Neural-network predictions (not simulated directly).

| Crystal | Space group | Method | ε_2 at 3 eV excluding the intraband (Drude) term |
|---|---|---|---|
| Ca2CoCu3Ge4 | P-4m2, #115 | ML-r²SCAN | 9.1 |
| Ta2HfRh3 | Cmmm, #65 | ML-r²SCAN | 17.3 |
| Na3Ti4Ag12 | Im-3 | ML-r²SCAN | 8.9 |
| BaAlAgPd2 | I-4m2 | ML-r²SCAN | 8.6 |
| Ba4Cu2Si21 | Ama2, #40 | ML-r²SCAN | 19.3 |
| La3Pd2In9 | Immm, #71 | ML-r²SCAN | 14.5 |
| Ag3Au2Ni7 | R-3m, #166 | ML-r²SCAN | 9.3 |
| Nb36Ni7Pt3W6Au9 | P-4, #81 | ML-r²SCAN | 19.4 |
| Ba4SrIn5 | P4/mmm, #123 | ML-r²SCAN | 4.92 |
| ZrRuB2 | P31m, #157 | ML-r²SCAN | 16.9 |
| Mg4Rh2Ga5 | P2/m, #10 | ML-r²SCAN | 12.2 |
| Hf3C2N | P-3m1, #164 | ML-r2SCAN+rVV10 | 8.3 |